Surrogate-model predictions

## film of AlSb (110) on HfSe₃ (001)
ML-estimated r²SCAN+rVV10 results
interface separation energy: 0.28 J m⁻²

## film of AlB₂ (101̄1) on CaCl₂ (010)
ML-estimated r²SCAN+rVV10 results
remark: this method failed a lab check: work of separation
interface separation energy: 0.43 J m⁻²